Estimated by a model fitted to DFT

| Compound | Theory | Remark | Ideal work of separation [J/m²] |
|---|---|---|---|
| scandium(0001) coating on niobium pentoxide (111) | estimated r2SCAN+rVV10 | this method failed a lab check: a work of adhesion's change between two substrates | 3.64 |
| hexagonal InGaO₃(112̄0) on a perovskite potassium magnesium hydride (110) substrate | estimated r2SCAN+rVV10 | - | 1.69 |
| P63mc ZnO(10-10) on Pna21 ZnCl2(010) | estimated r2SCAN+rVV10 | - | 0.93 |
| tetragonal Nb₃Si₂(100) on a tetragonal Hf₅Te₄(110) substrate | estimated r2SCAN+rVV10 | - | 2.04 |
| face-centered cubic silver(100) on a cubic iron monosilicide (100) substrate | estimated r2SCAN+rVV10 | this method failed a lab check: work of separation | 2.42 |
| Cmcm TiSi2(010) on I-4 BPO4(100) | estimated r2SCAN+rVV10 | this method failed a lab check: work of separation | 0.83 |
| cubic Mo₃Ga(111) on an indium monoselenide (0001) (P6̄m2) substrate | estimated r2SCAN+rVV10 | this method failed a lab check: work of separation | 1.99 |
| tetragonal FeNi(001) on a hexagonal zinc(0001) substrate | estimated r2SCAN+rVV10 | - | 2.93 |